Rough figures, taken from calculations and perturbed at random.

For interstitial Cr (Cr_i) diffusion in rhombohedral AlLaO3 (R-3c, no. 167, rhombohedral, 2+ charge state, unpaired electrons: 4), approximate HSE06 hybrid DFT gives the migration barrier (in all three dimensions) as 2.09 eV.
For the (P_Te + P_Te) complex in sphalerite-type CdTe (remark: a lower state of P_Te–P_Te(+1) may be missing), the transition level above valence band (+1/-2) at the approximate HSE06 hybrid DFT level of theory is 0.82 eV.
In the approximate r2SCAN meta-GGA description of a vacancy of Si next to interstitial H in Si2N2O (Cmc21) (remark: the host may rearrange around v_Si–H_i(0); the host may rearrange around v_Si–H_i(-1); v_Si–H_i(0) may not be converged), the metastable transition level above valence band (0/-1) is 1.56 eV.
Entry for the (O_P + V_P) complex in zinc-blende GaP (F-43m, no. 216) (remark: the host may rearrange around O_P–v_P(0); O_P–v_P can rearrange into a lower defect): approximate HSE06 hybrid DFT metastable transition level below conduction band (+1/0) = about 1.78 eV.
For B in place of Al or Ga at the interface of Al0.25Ga0.75N on GaN(0001) (0.71×10¹⁴ per cm²), the approximate r2SCAN meta-GGA segregation energy (from the interior of Al0.25Ga0.75N) is 0.01 eV.
With exchange and correlation described by approximate HSE06 hybrid DFT, the metastable transition level below conduction band (+1/0) for F on O's site next to Sb on Ge's site in rutile GeO2 (P42/mnm) is 0.6 eV.
For the (Hf_Si + Mg_Si) complex in beta-Si3N4, approximate r2SCAN meta-GGA gives the binding energy (positive if they attract) (Hf_Si(0) + Mg_Si(0) → Hf_Si–Mg_Si(0)) as about -0.3 eV.
For the Si0.75Ge0.25/Si(110) heterostructure with an interfacial Ge or Si atom replaced by As (at a coverage of 1.19 × 10¹⁴ atoms cm⁻²) (remark: the alloy is an ordered stand-in), we find the approximate HSE06 hybrid DFT energy relative to the main interface site (in place of Ge, in the interior of Si0.75Ge0.25) to be -0.07 eV.
Entry for MgBr2 on PtTe2 (remark: this method failed a lab check: barrier for holes): approximate r2SCAN+rVV10 with HSE06 band edges hole barrier from the lower sheet into the upper = 3.19 eV.
Turning to the (N_P + V_P) complex in zinc-blende InP (F-43m, no. 216), the approximate HSE06 hybrid DFT binding energy (positive if they attract) (between neutral defects) amounts to 0.40 eV.
Here the electron barrier from the lower sheet into the upper for 1L-lanthanum oxychloride/1L-antimony telluride is given by approximate r2SCAN+rVV10 with HSE06 band edges as 2.34 eV.
Within the approximate HSE06 hybrid DFT approximation, the binding energy (positive if they attract) (v_O(0) + H_i(-1) → v_O–H_i(-1)) for the (V_O + H_i) complex in sinoite (Si2N2O) takes the value about 1.06 eV.
For the binding energy (positive if they attract) (between neutral defects) of the (Be_B + V_N) complex in h-BN, approximate HSE06 hybrid DFT yields about 5.79 eV.
